Compound; Symmetry; Theory; Remark; Result
amorphous SiO₂–HfO₂ dielectric stack incorporating a layer of Ce–Li–O with cation fractions of 75% Ce and 25% Li; -; ML-DFT-r2SCAN; "a learned potential made the glass; this method failed a lab check; the HfO2 is largely crystalline"; threshold shift -0.605 V
Rb₈SrHfBr₄Cl₁₀; P2₁/m; ML-r²SCAN+rVV10; -; hole mass 10.4 m_e